amorphous Si$_{22.2}$Ca$_{7.5}$Zr$_{6.1}$O$_{64.2}$; ML-r²SCAN+rVV10 (remark: a learned potential made the glass); density: 2.99 g/cm3
amorphous Ga64Al36 oxide; ML-r²SCAN+rVV10 (remark: a learned potential made the glass); density: 4.53 g/cm3
amorphous Ba$_{22.3}$Al$_{17.5}$Si$_{3.9}$O$_{56.3}$; ML-r²SCAN+rVV10 (remark: a learned potential made the glass); density: 4.45 g/cm3
amorphous Al$_{13.7}$Pb$_{13.7}$Hf$_{12.9}$O$_{59.8}$; ML-r²SCAN+rVV10 (remark: a learned potential made the glass); density: 7.35 g/cm3
amorphous tin-tellurium-sulfur (7 at.% Sn, 55 at.% Te and 38 at.% S); ML-r²SCAN+rVV10 (remark: a learned potential made the glass); density: 4.73 g/cm3
amorphous B$_{23.6}$Si$_{10.6}$La$_{6.5}$O$_{45}$N$_{14.2}$; ML-r²SCAN+rVV10 (remark: a learned potential made the glass); density: 3.14 g/cm3
amorphous In58B42 oxynitride with 39% N; ML-r²SCAN+rVV10 (remark: a learned potential made the glass); density: 5.40 g/cm3
amorphous Si$_{24.6}$B$_{5.9}$Li$_{4}$Al$_{2.2}$O$_{63.3}$; ML-r²SCAN+rVV10 (remark: a learned potential made the glass); density: 2.20 g/cm3